crystal & space group & functional & total DOS at the Fermi energy calculated with SOC [per eV per atom] \\
\hline
BaPt$_{3}$Zn$_{2}$ & P6/mmm, no. 191 & ML-r²SCAN & 0.319 \\